{"compound": "Y-Sc-Mg compound YScMg₁₄", "space_group": "No. 65", "method": "ML-r2SCAN", "predicted band gap [eV]": 0.00}
{"compound": "Ba3Bi2RuO9", "space_group": "P-1", "system": "(010) surface, from the bulk band edges", "method": "ML-r2SCAN", "ionization energy [eV]": 4.07}
{"compound": "amorphous Ga52Ir27Ca21 oxide", "method": "ML-r2SCAN", "remark": "a learned potential made the glass", "static dielectric constant": 12.6}
{"compound": "melt-quenched amorphous 29La₂O₃·56.8TiO₂·14.2HfO₂", "method": "ML-r2SCAN", "remark": "a learned potential made the glass", "static dielectric constant": 24.1}
{"compound": "PbCrSeO₆", "space_group": "No. 5", "method": "ML-r²SCAN+rVV10, quasi-harmonic to first order", "mean linear thermal expansion at 300 K by r2SCAN [10⁻⁶/K]": 7.3}
{"compound": "Ti", "space_group": "No. 194", "system": "dilute Sn solute", "method": "ML-r2SCAN", "heat of solution from its element [eV]": -1.10}
{"compound": "Pt3P2Al7", "space_group": "Cmmm", "system": "(010) surface", "method": "ML-r2SCAN", "work function [eV]": 4.56}
{"compound": "tantalum arsenide (Ta₂As₃)", "space_group": "No. 12", "system": "(100) facet", "method": "ML-r2SCAN", "adsorption energy of O by r2SCAN [eV]": -0.27}
{"compound": "gold germanide (AuGe)", "space_group": "No. 194", "system": "vacancy-mediated Au self-diffusion, path: the easiest", "method": "ML-r²SCAN on a learned potential's paths", "migration barrier [eV]": 0.36}
{"compound": "SrVO3 on β-Ga2O3(-201)", "method": "ML-r2SCAN", "interface energy [J/m²]": 0.29}
{"compound": "silver aluminum sulfide (AgAl₅S₈)", "space_group": "No. 216", "system": "H at an interstitial site", "method": "an ML model of the study of a defect (r²SCAN, against HSE06's band edges)", "remark": "further charges may be stable", "defect's formation energy in mid-gap, under the growth that favours it [eV]": 1.74}
{"compound": "bilayer CuInS₂Se₆", "method": "ML-r²SCAN+rVV10", "remark": "this method failed a lab check", "work of separation [J/m²]": 0.292}
{"compound": "Zr₃Ni₃Te₆Se₄S₈", "space_group": "No. 164", "method": "ML-r²SCAN+rVV10", "predicted band gap [eV]": 0.00}
{"compound": "Ru-Co-Ga compound RuCo₅Ga₂", "space_group": "No. 166", "method": "ML-r2SCAN", "bulk modulus [GPa]": 198}
{"compound": "H9C8ClO3", "space_group": "P1", "method": "ML-r²SCAN+rVV10", "mean electron effective mass [m_e]": 5.6}
{"compound": "bilayer Ta₂SiTe₄", "method": "ML-r²SCAN+rVV10", "remark": "this method failed a lab check", "work of separation [J/m²]": 0.338}
{"compound": "single-layer PtTe₂ supported on Nb(110)", "method": "ML-r²SCAN+rVV10", "unrelaxed work of separation [J/m²]": 2.02}
{"compound": "gadolinium magnesium scandium oxide (Gd₂Mg₂Sc₄O₁₁)", "space_group": "No. 227", "system": "neutral O vacancy, O-rich", "method": "ML-HSE06", "formation energy [eV]": 6.64}
{"compound": "AgHg₂BS₄", "space_group": "No. 31", "system": "Ti replacing Hg", "method": "an ML model of the study of a defect (r²SCAN, against HSE06's band edges)", "remark": "further charges may be stable", "defect's formation energy in mid-gap, under the growth that favours it [eV]": 0.87}
{"compound": "Be₃AsSe₄Br", "space_group": "No. 186", "method": "ML-r²SCAN+rVV10", "remark": "without LO-TO splitting", "highest zone-center phonon frequency [cm-1]": 612}
{"compound": "hafnium tin oxide (Hf₂SnO₆)", "space_group": "No. 60", "method": "ML-r²SCAN+rVV10", "formation energy [eV/atom]": -3.19}
{"compound": "melt-quenched amorphous Sn₃₂As₂₉P₁₆Se₂₃", "method": "ML-r²SCAN+rVV10", "remark": "a learned potential made the glass", "Young's modulus [GPa]": 34.1}
{"compound": "C₁₈H₂₈N₂Si₂", "space_group": "No. 2", "method": "ML-r2SCAN", "remark": "without LO-TO splitting", "highest zone-center phonon frequency [cm-1]": 3093}
{"compound": "Ba4La8Y", "space_group": "P-4m2", "method": "ML-LDA", "bulk modulus [GPa]": 20.8}
{"compound": "manganese fluoride (MnF₂)", "space_group": "No. 29", "system": "T = 300 K", "method": "ML-r²SCAN+U", "isotopically pure lattice thermal conductivity [W/(m K)]": 3.6}
{"compound": "film of Hf₂Cu on β-Ga₂O₃(100)", "method": "ML-r2SCAN", "interface energy [J/m²]": -3.74}
{"compound": "ordered Sb₂Se₂.₆₂₅S₀.₃₇₅", "space_group": "No. 2", "system": "Cd replacing Sb", "method": "an ML model of the study of a defect (r²SCAN+rVV10, against HSE06's band edges)", "remark": "further charges may be stable", "defect's formation energy in mid-gap, under the growth that favours it [eV]": 0.30}
{"compound": "barium dysprosium nickel oxide (BaDy₂NiO₅)", "space_group": "No. 71", "method": "ML-r²SCAN+U and HSE06", "static dielectric constant": 22.2}
{"compound": "Hf6Si2P", "space_group": "P-62m", "method": "ML-HSE06", "predicted band gap [eV]": 0.00}
{"compound": "Fm-3m Ag(111) on P2/c ScTaO4(010)", "method": "ML-r²SCAN+rVV10 with HSE06 band edges", "remark": "this method failed a lab check", "electron barrier [eV]": 1.72}
{"compound": "RhTe₆I₃", "space_group": "No. 6", "method": "ML-r²SCAN+rVV10", "hole mass [m_e]": 0.78}
{"compound": "Cd₃Ga₂O₅Cl₂", "space_group": "No. 15", "method": "ML-HSE06", "electronic permittivity": 3.46}